AgSb$_{2}$S$_{3}$ (space group Immm) by ML-r2SCAN+rVV10 => imaginary part of the interband dielectric function at 1.5 eV 18.4